Estimated by a model fitted to DFT

Formula & Space group & Case & Theory & Result \\
\hline
GeO2 & P42/mnm & vanadium migration by the interstitial mechanism, rutile, charge 0 & ML-predicted r2SCAN meta-GGA & migration barrier 0.75 eV \\
garnet Y3Al5O12 & - & interstitially diffusing Cu, q = 0 & surrogate r2SCAN & migration barrier 0.39 eV \\
wurtzite BeO & - & Sr on the Be site paired with a Be vacancy in charge state -2 & estimated HSE06 & migration barrier 2.44 eV \\
ZrO2 & P21/c & +2 state of Co(i), monoclinic & ML-predicted HSE06 & migration barrier 3.11 eV \\
zinc-blende AlAs & - & Lu substituting Al and migrating via a Al vacancy with charge -3 & surrogate r2SCAN & energy barrier for diffusion (excluding formation) 2.23 eV \\
CdTe & - & Au atom at an interstitial site carrying total charge +3, zinc-blende & surrogate r2SCAN & long-range migration barrier 0.99 eV \\